Surrogate-model predictions for real and hypothetical materials.

At the ML-r2SCAN with hybrid band edges level, a-DyTaO₄ on top of GaN (remark: a learned potential made the glass; this method failed a lab check; 4f levels left out) shows a conduction band discontinuity ΔEc (positive if higher in DyTaO₄) of 1.61 eV.

At the ML-r2SCAN with hybrid band edges level, amorphous Ba2Tb2O5 on 4H-SiC (remark: a learned potential made the glass; this method failed a lab check; 4f levels left out) shows a conduction band discontinuity ΔEc (positive if higher in Ba₂Tb₂O₅) of -0.33 eV.

According to ML-r2SCAN with hybrid band edges, a-Hf₀.₈Mg₀.₂O₁.₁N₀.₄₇ on top of 4H-SiC (remark: a learned potential made the glass; this method failed a lab check) has a conduction band discontinuity ΔEc (positive if higher in Hf₀.₈Mg₀.₂O₁.₁N₀.₄₇) of 0.22 eV.

According to ML-r2SCAN with hybrid band edges, a-AlTaO₄ on top of WSe₂ monolayer (remark: a learned potential made the glass; this method failed a lab check) has a conduction band discontinuity ΔEc (positive if higher in AlTaO₄) of 0.73 eV.

At the ML-r2SCAN with hybrid band edges level, a-Zr₀.₈Mg₀.₂O₁.₈ on top of SiGe₃ (remark: a learned potential made the glass; this method failed a lab check) shows a conduction band discontinuity ΔEc (positive if higher in Zr₀.₈Mg₀.₂O₁.₈) of 2.01 eV.

At the ML-r2SCAN with hybrid band edges level, a-Pr₀.₆Si₀.₄O₁.₇ on top of GaN (remark: a learned potential made the glass; this method failed a lab check; 4f levels left out) shows a conduction band discontinuity ΔEc (positive if higher in Pr₀.₆Si₀.₄O₁.₇) of 2.43 eV.

At the ML-r2SCAN with hybrid band edges level, a-Ti₀.₇Ge₀.₃O₂ on top of GaN (remark: a learned potential made the glass; this method failed a lab check) shows a conduction band discontinuity ΔEc (positive if higher in Ti₀.₇Ge₀.₃O₂) of 1.05 eV.

At the ML-r2SCAN with hybrid band edges level, a-Pu₂Ta₂O₉ on top of GaN (remark: a learned potential made the glass; this method failed a lab check) shows a conduction band discontinuity ΔEc (positive if higher in Pu₂Ta₂O₉) of 1.27 eV.

At the ML-r2SCAN with hybrid band edges level, a-Ge₀.₆Zr₀.₄O₂ on top of GaN (remark: a learned potential made the glass; this method failed a lab check) shows a conduction band discontinuity ΔEc (positive if higher in Ge₀.₆Zr₀.₄O₂) of 1.49 eV.

According to ML-r2SCAN with hybrid band edges, a-Lu₀.₅Zr₀.₅O₁.₅N₀.₁₇ on top of GaN (remark: a learned potential made the glass; this method failed a lab check) has a conduction band discontinuity ΔEc (positive if higher in Lu₀.₅Zr₀.₅O₁.₅N₀.₁₇) of 1.30 eV.

According to ML-r2SCAN with hybrid band edges, a-TbYO₃ on top of 4H-SiC (remark: a learned potential made the glass; this method failed a lab check; 4f levels left out) has a conduction band discontinuity ΔEc (positive if higher in TbYO₃) of -0.19 eV.

According to ML-r2SCAN with hybrid band edges, a-Hf₀.₇Ta₀.₃O₂.₁₅ on top of GaAs (remark: a learned potential made the glass; this method failed a lab check) has a conduction band discontinuity ΔEc (positive if higher in Hf₀.₇Ta₀.₃O₂.₁₅) of 1.72 eV.

At the ML-r2SCAN with hybrid band edges level, a-Hf₀.₉Bi₀.₁O₁.₁₉N₀.₅₁ on top of InAs (remark: a learned potential made the glass; this method failed a lab check) shows a conduction band discontinuity ΔEc (positive if higher in Hf₀.₉Bi₀.₁O₁.₁₉N₀.₅₁) of 2.43 eV.

At the ML-r2SCAN with hybrid band edges level, amorphous GaDyO3 on monolayer WSe2 (remark: a learned potential made the glass; this method failed a lab check; 4f levels left out) shows a conduction band discontinuity ΔEc (positive if higher in GaDyO₃) of 1.30 eV.

According to ML-r2SCAN with hybrid band edges, amorphous La0.6Sb0.4O1.16N0.5 on 4H-SiC (remark: a learned potential made the glass; this method failed a lab check) has a conduction band discontinuity ΔEc (positive if higher in La₀.₆Sb₀.₄O₁.₁₆N₀.₅) of -0.25 eV.

At the ML-r2SCAN with hybrid band edges level, amorphous B0.7Y0.3O1.5 on GaN (remark: a learned potential made the glass; this method failed a lab check) shows a conduction band discontinuity ΔEc (positive if higher in B₀.₇Y₀.₃O₁.₅) of 3.38 eV.

At the ML-r2SCAN with hybrid band edges level, amorphous Hf0.8Ca0.2O1.8 on GaN (remark: a learned potential made the glass; this method failed a lab check) shows a conduction band discontinuity ΔEc (positive if higher in Hf₀.₈Ca₀.₂O₁.₈) of 1.95 eV.

At the ML-r2SCAN with hybrid band edges level, amorphous Sc0.9P0.1O1.6 on monolayer WSe2 (remark: a learned potential made the glass; this method failed a lab check) shows a conduction band discontinuity ΔEc (positive if higher in Sc₀.₉P₀.₁O₁.₆) of 2.02 eV.

According to ML-r2SCAN with hybrid band edges, a-Ca₀.₇Hf₀.₃O₁.₃ on top of 4H-SiC (remark: a learned potential made the glass; this method failed a lab check) has a conduction band discontinuity ΔEc (positive if higher in Ca₀.₇Hf₀.₃O₁.₃) of -0.18 eV.

At the ML-r2SCAN with hybrid band edges level, a-Ge₀.₉Nb₀.₁O₂.₀₅ on top of Ge (remark: a learned potential made the glass; this method failed a lab check) shows a conduction band discontinuity ΔEc (positive if higher in Ge₀.₉Nb₀.₁O₂.₀₅) of 1.57 eV.

According to ML-r2SCAN with hybrid band edges, amorphous Al0.6Si0.4O1.7 on Si3Ge (remark: a learned potential made the glass; this method failed a lab check) has a conduction band discontinuity ΔEc (positive if higher in Al₀.₆Si₀.₄O₁.₇) of 2.43 eV.

At the ML-r2SCAN with hybrid band edges level, a-Si₀.₇Al₀.₃O₁.₈₅ on top of MoSe₂ monolayer (remark: a learned potential made the glass; this method failed a lab check) shows a conduction band discontinuity ΔEc (positive if higher in Si₀.₇Al₀.₃O₁.₈₅) of 2.33 eV.

According to ML-r2SCAN with hybrid band edges, a-Er₂Hf₂O₇ on top of 4H-SiC (remark: a learned potential made the glass; this method failed a lab check; 4f levels left out) has a conduction band discontinuity ΔEc (positive if higher in Er₂Hf₂O₇) of 0.48 eV.

At the ML-r2SCAN with hybrid band edges level, amorphous Sm0.5Zr0.5O1.07N0.46 on Si (remark: a learned potential made the glass; this method failed a lab check; 4f levels left out) shows a conduction band discontinuity ΔEc (positive if higher in Sm₀.₅Zr₀.₅O₁.₀₇N₀.₄₆) of 1.06 eV.

At the ML-r2SCAN with hybrid band edges level, a-Si₀.₈Zn₀.₂O₁.₈ on top of WSe₂ monolayer (remark: a learned potential made the glass; this method failed a lab check) shows a conduction band discontinuity ΔEc (positive if higher in Si₀.₈Zn₀.₂O₁.₈) of 1.47 eV.

According to ML-r2SCAN with hybrid band edges, amorphous B0.7Al0.3O0.91N0.39 on GaN (remark: a learned potential made the glass; this method failed a lab check) has a conduction band discontinuity ΔEc (positive if higher in B₀.₇Al₀.₃O₀.₉₁N₀.₃₉) of 3.76 eV.

At the ML-r2SCAN with hybrid band edges level, a-Pr₀.₈Ga₀.₂O₁.₅ on top of Si (remark: a learned potential made the glass; this method failed a lab check; 4f levels left out) shows a conduction band discontinuity ΔEc (positive if higher in Pr₀.₈Ga₀.₂O₁.₅) of 1.62 eV.

At the ML-r2SCAN with hybrid band edges level, a-Zr₀.₇Sr₀.₃O₁.₂₄N₀.₃₁ on top of GaN (remark: a learned potential made the glass; this method failed a lab check) shows a conduction band discontinuity ΔEc (positive if higher in Zr₀.₇Sr₀.₃O₁.₂₄N₀.₃₁) of 1.42 eV.

According to ML-r2SCAN with hybrid band edges, a-Ba₀.₇Si₀.₃O₀.₉₅N₀.₂₄ on top of Si (remark: a learned potential made the glass; this method failed a lab check) has a conduction band discontinuity ΔEc (positive if higher in Ba₀.₇Si₀.₃O₀.₉₅N₀.₂₄) of 1.10 eV.

At the ML-r2SCAN with hybrid band edges level, a-SiO₀.₈N₀.₈ on top of MoSe₂ monolayer (remark: a learned potential made the glass; this method failed a lab check) shows a conduction band discontinuity ΔEc (positive if higher in Si₁O₀.₈N₀.₈) of 2.07 eV.

According to ML-r2SCAN with hybrid band edges, a-Hf₀.₈Al₀.₂O₁.₃₈N₀.₃₅ on top of GaAs (remark: a learned potential made the glass; this method failed a lab check) has a conduction band discontinuity ΔEc (positive if higher in Hf₀.₈Al₀.₂O₁.₃₈N₀.₃₅) of 1.69 eV.

According to ML-r2SCAN with hybrid band edges, amorphous Si0.9Zr0.1O1.71N0.19 on Si (remark: a learned potential made the glass; this method failed a lab check) has a conduction band discontinuity ΔEc (positive if higher in Si₀.₉Zr₀.₁O₁.₇₁N₀.₁₉) of 2.60 eV.